# A fitted model's guesses for real and hypothetical materials (not simulated directly)

crystal  space group  functional  cohesive energy including spin-orbit coupling [eV/atom]
In6Hg3Te3AsSe3  P1, #1  ML-r2SCAN+rVV10  2.47
Ta5In3B  P63/mcm  ML-DFT (r2SCAN)  5.75
Hf2NiPt  I-4m2, #119  ML-DFT (r2SCAN)  6.20
SnW2Se6  P3, #143  ML-r2SCAN+rVV10  4.35
Ba2IrH5  I4mm  ML-DFT (r2SCAN)  3.47
K2Cr2SnSe3S3  C2/m, #12  ML-r2SCAN+rVV10  3.72
Ti5V6Sn3W6  Immm, #71  ML-DFT (r2SCAN)  5.42
Zn4Sb2Te3  P-4  ML-r2SCAN+rVV10  2.40
Sr9Ca3Si16Au28  P4mm  ML-DFT (r2SCAN)  4.09
La8CoSb2  C2/m, #12  ML-DFT (r2SCAN)  4.22
LaAgSbAu8  Fm-3m, #225  ML-DFT (r2SCAN)  3.70
PVW2Te8  P-42m, #111  ML-r2SCAN+rVV10  3.63
Ta6Au8Be15  C2/m, #12  ML-DFT (r2SCAN)  4.74
K2TiTe3  C2/m, #12  ML-r2SCAN+rVV10  3.30
Ba2IrPdC  P4/nmm, #129  ML-DFT (r2SCAN)  4.79
WCo4  I4/m  ML-DFT (r2SCAN)  5.08
Ni2Rh3Cu2  P-1, #2  ML-DFT (r2SCAN)  4.64
Y3AgZn2  P-3m1, #164  ML-DFT (r2SCAN)  3.38
InPoBr  P21/c, #14  ML-r2SCAN+rVV10  2.38
K2MgHfS4  P2/m, #10  ML-r2SCAN+rVV10  4.51
Am2Nb2ZnFe4Ni9  Pm, #6  ML-DFT (r2SCAN)  4.57
La8IrIn2  Immm, #71  ML-DFT (r2SCAN)  4.22
RbPbSbBr6  P312, #149  ML-r2SCAN+rVV10  2.51
AcThIO6  P312, #149  ML-DFT (r2SCAN)  5.45
CuTa3F9  C2221, #20  ML-DFT (r2SCAN)  5.46
HfPd2Ir5  C2/m, #12  ML-DFT (r2SCAN)  6.17
Sn5Au  P4/mmm, #123  ML-DFT (r2SCAN)  3.01
Er4GaSbS9  Aea2, #41  ML-DFT (r2SCAN)  5.02
TaPdBe  Cmcm, #63  ML-DFT (r2SCAN)  5.53
SbPoCl  R-3  ML-r2SCAN+rVV10  2.34
YZrAl  I4/mmm, #139  ML-DFT (r2SCAN)  4.74
Y2RhPt2  P4/mbm  ML-DFT (r2SCAN)  5.79